ML estimates for known or invented materials

1. Ti2Ga on c-BN(001): ML-r2SCAN meta-GGA interface energy 2.59 J/m²
2. film of Mo2N on ZnO(0001): ML-r2SCAN meta-GGA interface energy 0.21 J/m²
3. Sc3CoC4 on Ge(001): ML-r2SCAN meta-GGA interface energy 0.11 J/m²
4. film of HfW2 on 3C-SiC(001): ML-r2SCAN meta-GGA interface energy 1.81 J/m²
5. film of TaC on AlAs(001): ML-r2SCAN meta-GGA interface energy 1.46 J/m²
6. film of RuGa on CdS(0001): ML-r2SCAN meta-GGA interface energy 0.66 J/m²
7. film of Zr2Cu on AlN(000-1): ML-r2SCAN meta-GGA interface energy 1.46 J/m²
8. PtIn2 on O-terminated diamond(111): ML-r2SCAN meta-GGA interface energy -1.99 J/m²
9. NbRh on β-Ga2O3(-201): ML-r2SCAN meta-GGA interface energy -0.20 J/m²
10. film of CuTe on Ge(001): ML-r2SCAN meta-GGA interface energy 0.42 J/m²
11. film of MoNi3 on InAs(110): ML-r2SCAN meta-GGA interface energy 0.90 J/m²
12. film of ScCu2Ga on H-terminated diamond(111): ML-r2SCAN meta-GGA interface energy 0.09 J/m²
13. film of PtGa2 on AlN(10-10): ML-r2SCAN meta-GGA interface energy 2.00 J/m²
14. Y5Si3 on InAlAs2(001): ML-r2SCAN meta-GGA interface energy -0.94 J/m²
15. film of CaSn3 on ZnO(0001): ML-r2SCAN meta-GGA interface energy -1.35 J/m²
16. Zr3In on SiGe(110): ML-r2SCAN meta-GGA interface energy -0.45 J/m²
17. ScIn3 on Si(110): ML-r2SCAN meta-GGA interface energy 0.68 J/m²
18. film of Ca5Sb3 on InAs(001): ML-r2SCAN meta-GGA interface energy -0.54 J/m²
19. Os on AlGaAs2(001): ML-r2SCAN meta-GGA interface energy 2.01 J/m²
20. film of Cd on GaP(110): ML-r2SCAN meta-GGA interface energy 0.71 J/m²
21. film of Hf2Ga3 on AlGaAs2(001): ML-r2SCAN meta-GGA interface energy 0.74 J/m²
22. film of AuAl2 on GaN(10-10): ML-r2SCAN meta-GGA interface energy 0.77 J/m²
23. film of AuAl2 on Si(111): ML-r2SCAN meta-GGA interface energy 0.89 J/m²
24. film of Pd2Ga on Si(111), with As segregated at the interface: ML-r2SCAN meta-GGA interface energy 0.33 J/m²